Approximate values from a learned model (not simulated directly)

## monoclinic MgNiFe4O8 (C2/m)
ML-DFT (r2SCAN) results
mean lattice thermal conductivity with one isotope of each element at 300 K by the Boltzmann equation in r2SCAN: 24.3 W/(m K)

## orthorhombic Rb2GeF4 (Cmcm), point defect S_F
ML-hybrid DFT (HSE06) results
remark: further charges may be stable
transition level above valence band (0/-1): 1.51 eV

## rhombohedral Ti2Fe3Sb2 (R3m), point defect Sb_Fe, under the most favorable growth conditions for the defect
ML-r2SCAN+rVV10 with HSE06 band edges results
remark: further charges may be stable
formation energy with Fermi level in mid gap: 2.26 eV

## crystalline Ag3Re/a-ZrO2 stack, interfacial oxygen 7 nm⁻²
ML-DFT (r2SCAN) results
remark: a learned potential made the glass; this method failed a lab check
effective work function: 5.43 eV

## I-4 Zr3Te(110) on Fm-3m K2Te(110)
ML-r2SCAN+rVV10 with HSE06 band edges results
remark: this method failed a lab check
electron barrier: 0.37 eV

## orthorhombic CrO(OH) (Ama2), evaluated at temperature T = 300 K
ML-r2SCAN+U results
isotopically pure lattice thermal conductivity: 52 W/(m K)

## monoclinic Tl6Cd2O6S (C2/m)
ML-r2SCAN+rVV10 results
shear modulus: 16.1 GPa

## orthorhombic LaCaAg3 (Cmcm)
ML-DFT (r2SCAN) results
plasma frequency: 3.60 eV

## a-Ge0.9Hf0.1O1.22N0.52 on 4H-SiC
ML-r2SCAN with hybrid band edges results
remark: a learned potential made the glass; this method failed a lab check
electron barrier: -0.15 eV

## amorphous Ge–As–Te–Se (15 at.% Ge, 10 at.% As, 35 at.% Te and 40 at.% Se)
ML-r2SCAN+rVV10 results
remark: a learned potential made the glass
Young's modulus: 16.3 GPa

## tetragonal Hf5As4 (I4/m)
ML-DFT (r2SCAN) results
resistivity at 300 K: 58 μΩ cm

## rhombohedral ZrCl2(0001) contacted by NaCl-type TbAs(100)
ML-r2SCAN+rVV10 with HSE06 band edges results
remark: this method failed a lab check; 4f levels left out
electron barrier: 0.78 eV

## trigonal Pt3CTe (11-21) (P-3m1)
ML-DFT (r2SCAN) results
surface energy: 0.52 J/m²

## rhombohedral CaZr(AlO3)2 (R-3)
ML-r2SCAN0 results
electronic permittivity: 3.04

## Pt3S4 (Fd-3m), neutral S vacancy, S-rich
ML-DFT (r2SCAN) results
formation energy: 2.12 eV

## amorphous Ge–As–Te–Se (20 at.% Ge, 42 at.% As, 21 at.% Te and 17 at.% Se)
ML-r2SCAN+rVV10 results
remark: a learned potential made the glass
formation energy: 0.03 eV/atom

## rhombohedral Fe3Ge2 (10-11) (R-3m)
ML-DFT (r2SCAN) results
surface energy: 1.45 J/m²

## amorphous In61Ge39 oxide
ML-r2SCAN+rVV10 results
remark: a learned potential made the glass
Young's modulus: 95 GPa

## amorphous Si65H35 at 1.986 g/cm³
ML-r2SCAN+rVV10 results
remark: a learned potential made the glass
formation energy: 0.20 eV/atom

## triclinic Al20Ni13Pd39 (P1)
ML-DFT (r2SCAN) results
resistivity at 300 K: 30.1 μΩ cm

## MgS1−xTex (x = 0.1875)/Si heterojunction on Si(110)
ML-HSE06 with spin–orbit coupling results
remark: this method failed a lab check
hole barrier from the first layer into the second: -1.06 eV

## amorphous Ta82Ge18 oxide
ML-r2SCAN+rVV10 results
remark: a learned potential made the glass
density: 6.89 g/cm³

## orthorhombic AlTiO3 (Pnma), neutral point defect V_Al, aluminum chemical potential at its upper limit
ML-r2SCAN+U results
formation energy: 2.60 eV

## zinc-blende MnTe (331)
ML-DFT (r2SCAN) results
surface energy: 0.48 J/m²

## orthorhombic Ba4NiP2 (Cmcm)
ML-r2SCAN+rVV10 results
estimated band gap: 0.00 eV

## monoclinic RbZn(CO3)F (Pc)
ML-DD-r2SCANH with spin-orbit coupling results
estimated band gap: 8.76 eV

## orthorhombic Zn3SnGe2P6 (Pna2_1)
ML-DFT (r2SCAN) results
electronic permittivity by r2SCAN: 10.3

## orthorhombic Sc2IrPdAl4 (Amm2)
ML-DFT (r2SCAN) results
estimated band gap: 0.00 eV

## amorphous In0.49Sn0.36Mg0.15Ox
ML-r2SCAN+rVV10 results
remark: a learned potential made the glass
formation energy: -1.90 eV/atom

## amorphous Hf80Zr20 oxide
ML-r2SCAN with HSE06's shift results
remark: a learned potential made the glass; this method failed a lab check
estimated Tauc gap: 5.31 eV

## Ir(001) on TaN-ended Ta2N(−12−11) (ε-Fe2N structure)
ML-r2SCAN+rVV10 results
remark: this method failed a lab check
work of separation: 5.68 J/m²

## LaxBi1−xScO3 (x = 0.5)/PbSnO3 heterojunction on SrTiO3(001)
an ML model of a dielectric-dependent hybrid with spin–orbit coupling results
remark: this method failed a lab check
electron barrier from the first layer into the second: -0.91 eV